Importantly, the ML-estimated melting temperature of Cs2Ag2GeS4 is 980 K.
Product: AsBiSe<sub>2</sub>Te
ML-estimated highest zone-centre phonon frequency: 210 cm⁻¹
entry: S<sub>4</sub>Yb<sub>2</sub>Zn | ML-estimated bandgap | 2.66 eV
The ML-estimated volume per atom of Se<sub>2</sub>TeY<sub>2</sub> has a value of 30 Å³.
The ML-estimated in-plane lattice constant of CuHfSb (P6<sub>3</sub>mc, no. 186) is on the order of 0.442 nm.
The ML-estimated formation enthalpy of cubic Ni2ReSn (Fm-3m, No. 225) is roughly 0.06 eV/at..
# ML-estimated fundamental gap of Ce<sub>2</sub>S<sub>8</sub>Sb<sub>2</sub>W: 1.74 electron-volts
Key facts about O<sub>10</sub>Rb<sub>2</sub>Si<sub>4</sub>Zn
• ML-estimated energy gap: 6.48 eV
For N3Nd4Se3Yb, the room-temperature ML-estimated Vickers hardness is 530 HV.
We take the ML-estimated bandgap of HgSe<sub>3</sub> (space group P-42<sub>1</sub>m, no. 113) to be 1.62 eV.
I<sub>12</sub>K<sub>4</sub>PbSn<sub>3</sub> -> ML-estimated band gap: 1.07 electronvolts
Right, the ML-estimated Young modulus of AlIrSi is 260 GPa.